Estimates for ideal, clean interfaces

estimated r2SCAN+rVV10 run on Re (10-10) deposited on LaMg3 (111) finished: work of separation per unit area = 3.4 J/m2
estimated r2SCAN+rVV10 run on CoAl(110) on C-ended Ti3AlC(111) (antiperovskite structure) (remark: this method has passed no lab check, and failed one on pairs that react) finished: interface separation energy = 4.06 J/m2
estimated r2SCAN+rVV10 run on VIr3 (100) deposited on YCuS2 (100) (remark: this method failed a lab check: work of separation) finished: work of separation per unit area = 2.42 J/m2
estimated r2SCAN+rVV10 run on Zr3Te (110) deposited on WS2 (0001) (remark: this method failed a lab check: work of separation) finished: work of separation per unit area = 1.81 J/m2
estimated r2SCAN+rVV10 run on Cmcm Hf3AlN(021) on P-3m1 AgScSe2(10-10) (remark: this method failed a lab check: work of separation) finished: work of separation per unit area = 2.28 J/m2
estimated r2SCAN+rVV10 run on tetragonal YSi2 (001) deposited on CaI2 (0001) (remark: this method failed a lab check: work of separation) finished: work of separation per unit area = 0.27 J/m2
estimated r2SCAN+rVV10 run on Sb (0001) in contact with PtSi (210) (MnP type) (remark: this method has passed no lab check, and failed one on pairs that react) finished: interface separation energy = 0.84 J/m2
estimated r2SCAN+rVV10 run on Cu2ZnSnS4 (001) deposited on GaP (100) finished: work of separation per unit area = 1.82 J/m2